Sc₃As₂S(112̄0) (P6₃/mmc) | ML-DFT-r2SCAN | vacuum work function: 3.47 eV